Learned estimates of DFT results for possibly hypothetical materials (not simulated directly)

Calculations on C4Cs5ON2I (#2) with ML-r2SCAN+rVV10 shifted to the HSE06 gap yield an E_onset (direct absorption, α = 10/μm) of 4.67 eV.
Calculations on BaYb(CN2)Cl2 (Cm) with ML-r2SCAN shifted to the HSE06 gap yield an E_onset (direct absorption, α = 10/μm) of 3.30 eV.
Calculations on KAl7Si2F30 (#148) with ML-r2SCAN shifted to the HSE06 gap yield an E_onset (direct absorption, α = 10/μm) of 10.62 eV.
Calculations on SrVO2(PO4) (#14) with ML-r2SCAN shifted to the HSE06 gap yield an E_onset (direct absorption, α = 10/μm) of 4.33 eV.
With ML-r2SCAN+rVV10 shifted to the HSE06 gap, we obtain for RbCsFe2S4 (#5) an E_onset (direct absorption, α = 10/μm) of 2.94 eV.
Calculations on Ca2Cu2ZnO2Se2 (#139) with ML-r2SCAN shifted to the HSE06 gap yield an E_onset (direct absorption, α = 10/μm) of 3.33 eV.
With ML-r2SCAN+rVV10 shifted to the HSE06 gap, we obtain for CsH2SeI (Pmma) an E_onset (direct absorption, α = 10/μm) of 5.11 eV.
Calculations on KTl2In3F12 (#166) with ML-r2SCAN shifted to the HSE06 gap yield an E_onset (direct absorption, α = 10/μm) of 5.90 eV.
With ML-r2SCAN shifted to the HSE06 gap, we obtain for Lu7LaO12 (#24) an E_onset (direct absorption, α = 10/μm) of 6.26 eV.
With ML-r2SCAN+U shifted to the HSE06 gap, we obtain for CaBi2(PO4)2(OH) (Pbam) an E_onset (direct absorption, α = 10/μm) of 3.57 eV.
With ML-r2SCAN+rVV10 shifted to the HSE06 gap, we obtain for Ag2ScGaTe4 (#82) an E_onset (direct absorption, α = 10/μm) of 2.47 eV.
Calculations on Fr2KTiBr6 (Immm) with ML-r2SCAN+U+rVV10 shifted to the HSE06 gap yield an E_onset (direct absorption, α = 10/μm) of 4.33 eV.
With ML-r2SCAN+rVV10 shifted to the HSE06 gap, we obtain for C6H12N2S2 (P21/c) an E_onset (direct absorption, α = 10/μm) of 5.41 eV.
Calculations on ThGeS4 (#88) with ML-r2SCAN+rVV10 shifted to the HSE06 gap yield an E_onset (direct absorption, α = 10/μm) of 3.36 eV.
Calculations on Fr4KRbSb2Br12 (P-1) with ML-r2SCAN+rVV10 shifted to the HSE06 gap yield an E_onset (direct absorption, α = 10/μm) of 3.65 eV.
Calculations on Mn4In4Se5S5 (#6) with ML-r2SCAN+rVV10 shifted to the HSE06 gap yield an E_onset (direct absorption, α = 10/μm) of 2.83 eV.
With ML-r2SCAN shifted to the HSE06 gap, we obtain for Sr3P4O13 (C2/c) an E_onset (direct absorption, α = 10/μm) of 8.90 eV.
Calculations on Cs4V4SiH4O16 (#1) with ML-r2SCAN shifted to the HSE06 gap yield an E_onset (direct absorption, α = 10/μm) of 5.19 eV.
With ML-r2SCAN+rVV10 shifted to the HSE06 gap, we obtain for Cs3P2Br9 (#164) an E_onset (direct absorption, α = 10/μm) of 2.62 eV.
With ML-r2SCAN shifted to the HSE06 gap + spin-orbit coupling, we obtain for LaY(BH4)6 (#202) an E_onset (direct absorption, α = 10/μm) of 5.93 eV.
With ML-r2SCAN shifted to the HSE06 gap, we obtain for EuPSe3 (P21/c) an E_onset (direct absorption, α = 10/μm) of 2.40 eV.
With ML-r2SCAN shifted to the HSE06 gap, we obtain for KCs2F3 (#36) an E_onset (direct absorption, α = 10/μm) of 8.54 eV.
Calculations on AuInTe2 (Pccm) with ML-r2SCAN+rVV10 shifted to the HSE06 gap yield an E_onset (direct absorption, α = 10/μm) of 2.43 eV.
Calculations on LiAgSr2Cl6 (#146) with ML-r2SCAN+rVV10 shifted to the HSE06 gap yield an E_onset (direct absorption, α = 10/μm) of 6.59 eV.